# Neural-network predictions for real and hypothetical materials

Calculations on an amorphous SiO$_{2}$–HfO$_{2}$ dielectric stack incorporating a layer of Sr–Zr–O with cation fractions of 50% Sr and 50% Zr with ML-r2SCAN (remark: a learned potential made the glass; this method failed a lab check; the HfO2 is largely crystalline) yield a V$_{th}$ shift of -0.695 V. With ML-PBEsol, we obtain for Ca12Sc6Zn3Rh2Au (space group P4/mmm) a predicted energy gap of 0.00 eV. With ML-r2SCAN+rVV10, we obtain for a-ZrAlHfO$_{x}$ (Zr:Al:Hf = 40:37:23) (remark: a learned potential made the glass) a mass density (ρ) of 5.83 g cm⁻³. Calculations on Hg8O7S (space group F-43m) with ML-r2SCAN+rVV10 yield a predicted energy gap of 0.00 eV. With ML-r2SCAN, we obtain for Y$_{4}$Hf$_{3}$O$_{12}$ (space group P$\bar{1}$) (at 300 K) a monoisotopic lattice thermal conductivity of 6.3 W m⁻¹ K⁻¹. With ML-r2SCAN+rVV10, we obtain for the Rh (111)–WSi$_{2}$ (001) interface (remark: this method failed a lab check) an interface separation energy of 5.10 J m-2. Calculations on a-BSrO$_{x}$ (B:Sr = 51:49) with ML-r2SCAN+rVV10 (remark: a learned potential made the glass) yield a mass density (ρ) of 3.65 g cm⁻³. Calculations on the LaScO$_{3}$/Ba$_{x}$Ca$_{1-x}$ZrO$_{3}$ (x = 0.5) heterojunction (substrate: SrZr$_{0.75}$Hf$_{0.25}$O$_{3}$(001)) with an ML model of a dielectric-dependent hybrid + spin-orbit coupling (remark: this method failed a lab check) yield a valence band offset of the first layer with respect to the second layer of 0.51 eV. With ML-r2SCAN, we obtain for RbY$_{3}$HfZrO$_{9}$ (space group P2$_{1}$/m) an effective mass (holes) of 3.6 m_0. With ML-PBEsol + spin-orbit coupling, we obtain for V$_{2}$TlS$_{2}$ (space group P$\bar{3}$m1) an electrical resistivity at 300 K of 89 μΩ cm. Calculations on MnFe3 (space group P63/mmc) with ML-r2SCAN yield a plasma frequency of 3.63 eV. Calculations on FrRb$_{2}$Ag$_{3}$P$_{2}$ (space group R$\bar{3}$m) with ML-r2SCAN+rVV10 yield an isotopically pure average lattice thermal conductivity at 300 K (r2SCAN, BTE) of 0.90 W m⁻¹ K⁻¹. With ML-HSE06, we obtain for Rb$_{4}$AgTl$_{3}$Br$_{8}$ (space group R$\bar{3}$m) a predicted energy gap of 3.92 eV. With ML-r2SCAN+rVV10, we obtain for K$_{3}$Tl$_{17}$HgBr$_{22}$ (space group C222$_{1}$) an incompressibility of 19.2 GPa. Calculations on a neutral silicon-site vacancy in Ga$_{2}$Si$_{2}$O$_{7}$ (space group P4$_{1}$2$_{1}$2) (Si-rich) with ML-r2SCAN yield an energy of formation of 13.74 eV. With ML-r2SCAN, we obtain for the (100) facet of LiAgGaF$_{5}$ (space group C2/c) (from the bulk band edges) an ionization potential (IP) of 6.59 eV.